- Pb(001) bonded to fluorite-type SrF₂(111): ML-r2SCAN+rVV10 (remark: this method failed a lab check) work of separation 0.3 J/m²
- Mo(110) bonded to anti-anatase-type Mo₂N(100): ML-r2SCAN+rVV10 (remark: this method failed a lab check) work of separation 4.5 J/m²
- Pb(111) bonded to B-terminated CuAl2-type W₂B(001): ML-r2SCAN+rVV10 (remark: this method failed a lab check) work of separation 1.5 J/m²
- Cu₃Au(111) bonded to orthorhombic perovskite-type SrSnO₃(001): ML-r2SCAN+rVV10 (remark: this method failed a lab check) work of separation 1.4 J/m²
- Ag(001) bonded to orthorhombic perovskite-type CaZrO₃(001): ML-r2SCAN+rVV10 (remark: this method failed a lab check) work of separation 0.8 J/m²
- Ag(111) bonded to CrB-type YSi(010): ML-r2SCAN+rVV10 (remark: this method failed a lab check) work of separation 1.8 J/m²
- NiAl(110) bonded to ilmenite-type MgTiO₃(101̄4): ML-r2SCAN+rVV10 (remark: this method failed a lab check) work of separation 1.0 J/m²
- Ir(111) bonded to bismite-type Bi₂O₃(010): ML-r2SCAN+rVV10 (remark: this method failed a lab check) work of separation 1.0 J/m²
- Ru(0001) on TiSi-ended Ti5Si3(10−11) (Mn5Si3 structure): ML-r2SCAN+rVV10 (remark: this method failed a lab check) work of separation 4.6 J/m²
- Re(0001) bonded to B-terminated rhombohedral MoB2-type MoB₂(0001): ML-r2SCAN+rVV10 (remark: this method failed a lab check) work of separation 4.8 J/m²
- Mg(0001) bonded to Al-terminated 211 MAX-type Ti₂AlN(0001): ML-r2SCAN+rVV10 (remark: this method failed a lab check) work of separation 1.7 J/m²
- Pt(111) bonded to fluorite-type PbF₂(111): ML-r2SCAN+rVV10 (remark: this method failed a lab check) work of separation 0.8 J/m²